crystal, symmetry, method, G [GPa]
ordered Mg₀.₅Cd₀.₅SnAs₂, "I4̄, No. 82", ML-r2SCAN+rVV10, 24.7
LaAg₃SO₂, "Pa3̄, No. 205", ML-DFT (r2SCAN), 23.3